Surrogate-model predictions

With surrogate r²SCAN+rVV10, we obtain for MoO<sub>3</sub>(100)/InS(100) a W<sub>sep</sub> of 0.25 J/m^2.
With surrogate r²SCAN+rVV10, we obtain for CaHBr(001)/ZnSe(110) a W<sub>sep</sub> of 0.25 J/m^2.
Calculations on monoclinic HfO<sub>2</sub>(10-1)/HgCdO<sub>2</sub>(11-1) with surrogate r²SCAN+rVV10 yield a W<sub>sep</sub> of 1.41 J/m^2.
With surrogate r²SCAN+rVV10, we obtain for YP(100)/Pt(111) a W<sub>sep</sub> of 2.82 J/m^2.
With surrogate r²SCAN+rVV10, we obtain for Mn<sub>5</sub>Ge<sub>3</sub>(10-10)/NbTe<sub>2</sub>(10-1) a W<sub>sep</sub> of 0.89 J/m^2.
With surrogate r²SCAN+rVV10, we obtain for Sr<sub>2</sub>TiO<sub>4</sub>(001)/NaHoS<sub>2</sub>(10-14) a W<sub>sep</sub> of 1.4 J/m^2.
Calculations on Pm(0001)/Cd(10-11) with surrogate r²SCAN+rVV10 yield a W<sub>sep</sub> of 2.15 J/m^2.
Calculations on RhSi(100)/Nb<sub>5</sub>Si<sub>3</sub>(110) with surrogate r²SCAN+rVV10 yield a W<sub>sep</sub> of 3.68 J/m^2.
Calculations on Cu(111)/Na(100) with surrogate r²SCAN+rVV10 yield a W<sub>sep</sub> of 1.21 J/m^2.
Calculations on MoSe<sub>2</sub>(0001)/AlAs(110) with surrogate r²SCAN+rVV10 yield a W<sub>sep</sub> of 0.26 J/m^2.
With surrogate r²SCAN+rVV10, we obtain for Ta<sub>2</sub>Si(211)/trigonal Pr<sub>2</sub>O<sub>3</sub>(0001) (remark: this method failed a lab check: work of separation) a W<sub>sep</sub> of 1.83 J/m^2.
With surrogate r²SCAN+rVV10, we obtain for V(100)/Nb<sub>2</sub>C(100) a W<sub>sep</sub> of 4.73 J/m^2.
With surrogate r²SCAN+rVV10, we obtain for Nb<sub>5</sub>Se<sub>4</sub>(100)/ZnSe(110) (remark: this method failed a lab check: work of separation) a W<sub>sep</sub> of 0.25 J/m^2.
Calculations on TlBr(110)/InS(010) with surrogate r²SCAN+rVV10 yield a W<sub>sep</sub> of 0.47 J/m^2.
With surrogate r²SCAN+rVV10, we obtain for the Ce(111)/wurtzite-structured ZnO(10−10) interface (remark: this method failed a lab check: a work of adhesion's change between two substrates) a W<sub>sep</sub> of 2.04 J/m^2.
With surrogate r²SCAN+rVV10, we obtain for P63/mmc Co(10-10) on I41md NbAs(103) a W<sub>sep</sub> of 2.74 J/m^2.
Calculations on P63/mmc NiSb(10-10) on Pmc21 AlGaN2(010) [wurtzite (10-10)] with surrogate r²SCAN+rVV10 (remark: this method failed a lab check: work of separation) yield a W<sub>sep</sub> of 1.21 J/m^2.
Calculations on Pm-3m HoRh(100) on R-3m MoB2(10-14) with surrogate r²SCAN+rVV10 yield a W<sub>sep</sub> of 3.83 J/m^2.
With surrogate r²SCAN+rVV10, we obtain for Mg(0001)/SrTl(100) a W<sub>sep</sub> of 1.45 J/m^2.
With surrogate r²SCAN+rVV10, we obtain for Ir(111)/NbB<sub>2</sub>(10-11) a W<sub>sep</sub> of 4.17 J/m^2.
With surrogate r²SCAN+rVV10, we obtain for WN(10-10)/KTaO<sub>3</sub>(100) (remark: this method failed a lab check: work of separation) a W<sub>sep</sub> of 0.67 J/m^2.
Calculations on Ta(110) on N-ended MoN(11−20) (δ-MoN structure) with surrogate r²SCAN+rVV10 (remark: this method has passed no lab check, and failed one on pairs that react) yield a W<sub>sep</sub> of 4.31 J/m^2.
With surrogate r²SCAN+rVV10, we obtain for TiSi<sub>2</sub>(010) (Cmcm)/NbIr<sub>3</sub>(100) a W<sub>sep</sub> of 5.27 J/m^2.
With surrogate r²SCAN+rVV10, we obtain for AlF<sub>3</sub>(10-14)/Si<sub>2</sub>CN<sub>4</sub>(100) a W<sub>sep</sub> of 1.22 J/m^2.
With surrogate r²SCAN+rVV10, we obtain for Fm-3m LiBr(100) on P63mc GaN(11-20) a W<sub>sep</sub> of 1.27 J/m^2.
Calculations on RbHoS<sub>2</sub>(0001)/RbNdS<sub>2</sub>(0001) with surrogate r²SCAN+rVV10 yield a W<sub>sep</sub> of 1.2 J/m^2.
With surrogate r²SCAN+rVV10, we obtain for P-4m2 Si3Ge(210) [diamond structure (310)] on P42/mnm GeO2(100) a W<sub>sep</sub> of 1.18 J/m^2.
With surrogate r²SCAN+rVV10, we obtain for Rb<sub>2</sub>O(110)/LaInO<sub>3</sub>(100) a W<sub>sep</sub> of 1.17 J/m^2.
Calculations on NiSi<sub>3</sub>P<sub>4</sub>(102)/LiTa<sub>3</sub>O<sub>8</sub>(110) with surrogate r²SCAN+rVV10 yield a W<sub>sep</sub> of 0.36 J/m^2.
With surrogate r²SCAN+rVV10, we obtain for AgLaOS(001)/ZnGa<sub>2</sub>Se<sub>4</sub>(001) a W<sub>sep</sub> of 2.03 J/m^2.
Calculations on LuIr<sub>2</sub>(110)/InSb(110) with surrogate r²SCAN+rVV10 (remark: this method failed a lab check: work of separation) yield a W<sub>sep</sub> of 2.6 J/m^2.
With surrogate r²SCAN+rVV10, we obtain for the Mg(0001)/Co2Si-structured Ni<sub>2</sub>Si(210) interface (remark: this method has passed no lab check, and failed one on pairs that react) a W<sub>sep</sub> of 2.38 J/m^2.